| Formula | Symmetry | Method | Drude plasma energy ħΩ_p [eV] |
|---|---|---|---|
| monoclinic Nb<sub>2</sub>W<sub>3</sub>Mo<sub>2</sub> | No. 12 | ML-r²SCAN | 6.68 |
| orthorhombic AgIn<sub>2</sub> | No. 65 | ML-r²SCAN | 8.21 |